Q: What does ML-r2SCAN+rVV10 give for a neutral vacancy on the Te sublattice (VTe) in BaY<sub>2</sub>ZnTe<sub>5</sub> [#160] (Te-rich)?
A: The E<sub>form</sub> is 2.62 eV.

Task: estimate the ML-r2SCAN+rVV10 result for Na<sub>2</sub>YSbSe<sub>4</sub> [#10].
Answer: G 28.1 GPa

Q: What does ML-HSE06 with spin–orbit coupling give for ZnS<sub>0.1875</sub>Se<sub>0.3125</sub>Te<sub>0.5</sub>/Al<sub>0.9375</sub>Ga<sub>0.0625</sub>As<sub>0.1875</sub>Sb<sub>0.8125</sub>, coherently strained to (110)-oriented InAs (remark: this method failed a lab check)?
A: The valence band lineup (ZnS<sub>0.1875</sub>Se<sub>0.3125</sub>Te<sub>0.5</sub> measured from Al<sub>0.9375</sub>Ga<sub>0.0625</sub>As<sub>0.1875</sub>Sb<sub>0.8125</sub>) is -0.60 eV.

Task: estimate the ML-HSE06 with spin-orbit coupling where it matters, averaged at 300 K, over all directions result for ErGaO3 [Pnma].
Answer: ⟨m<sub>h</sub>*⟩ (HSE06) 2.79 m₀

Task: estimate the ML-r2SCAN+rVV10 result for Ni(111) on PtSi(011) (MnP structure) (remark: this method failed a lab check).
Answer: work of interfacial separation per unit area 3.35 J/m2

Task: estimate the ML-r2SCAN result for Pd<sub>2</sub>CuCo(213) surface [#139].
Answer: surface energy γ 1.82 J/m2

Task: estimate the ML-r2SCAN result for an orthorhombic B2Cu2Dy(110) slab [#70].
Answer: electron work function 3.89 eV

Q: What does ML-r2SCAN give for a neutral Fe vacancy in FeAl [P6/mmm] (Fe-rich)?
A: The E<sub>form</sub> is 1.53 eV.

Task: estimate the ML-HSE06 with spin–orbit coupling result for Zn<sub>x</sub>Cd<sub>1−x</sub>Te (x = 0.0625)/indium antimonide, coherently strained to (110)-oriented CdTe (remark: this method failed a lab check).
Answer: conduction band lineup (InSb measured from Zn<sub>0.0625</sub>Cd<sub>0.9375</sub>Te) -0.48 eV

Q: What does ML-r2SCAN give for the (11-20) surface of CaIn9 [P63mc]?
A: The electron work function is 3.89 eV.

Task: estimate the ML-HSE06 with spin–orbit coupling result for In<sub>0.8125</sub>Al<sub>0.1875</sub>As<sub>0.5</sub>P<sub>0.5</sub>/GaP<sub>1−x</sub>Sb<sub>x</sub> (x = 0.3125), coherently strained to (001)-oriented InP (remark: this method failed a lab check).
Answer: conduction band lineup (GaP<sub>0.6875</sub>Sb<sub>0.3125</sub> measured from In<sub>0.8125</sub>Al<sub>0.1875</sub>As<sub>0.5</sub>P<sub>0.5</sub>) 0.23 eV

Task: estimate the ML-HSE06 result for amorphous Si56La44 oxynitride with 39% N (remark: a learned potential made the glass).
Answer: predicted band gap E<sub>g</sub> including band-tail states 4.12 eV

Q: What does ML-HSE06 give for a vanadium-on-Sn substitution in Mg<sub>2</sub>SnGeP<sub>4</sub> [#82] (remark: further charges may be stable)?
A: The acceptor level (0/1-) above E<sub>v</sub> is 0.78 eV.

Q: What does ML-r2SCAN+rVV10 give for (SnO<sub>2</sub>)<sub>0.896</sub>(Nb<sub>2</sub>O<sub>5</sub>)<sub>0.042</sub>(ZnO)<sub>0.062</sub> glass (remark: a learned potential made the glass)?
A: The Young's modulus is 123 GPa.

Q: What does an ML model of the study of adsorption in HSE06 (starting from r2SCAN's structures) give for the (114) surface of ErCu5Ga2 [I4/mmm]?
A: The CO adsorption energy (HSE06) is -1.18 eV.

Q: What does ML-r2SCAN give for Zn<sub>3</sub>PtO<sub>5</sub> [#2]?
A: The electronic contribution to the dielectric constant from r2SCAN is 5.53.